Surrogate-model predictions

zinc-blende silicon carbide, C(Si)–F(Si) by surrogate DFT-HSE06 => binding energy for neutral pair from neutral constituents (> 0 is attractive) 1.08 eV
HfO2 (Pca21), C on Hf's site next to interstitial Cr by surrogate DFT-HSE06 => binding energy for (C(Hf)–Cr(i))^{•••} formed from C(Hf)^{×} + Cr(i)^{•••} (> 0 is attractive) 2.12 eV
sapphire (aluminum oxide), Re(Al)–Zn(Al) by ML-predicted DFT-HSE06 (remark: shallow levels aren't counted) => (0/1−) level's depth below the conduction band minimum 2.93 eV